Crystal; Symmetry; Case; Method; Result
zinc hafnium arsenide ZnHfAs2; I-42d; -; ML-HSEsol; predicted VBM–CBM gap 1.56 eV
Sc2Ag2PdPt2Zn; P-4m2; (112) surface; ML-r2SCAN; work function Φ 4.13 eV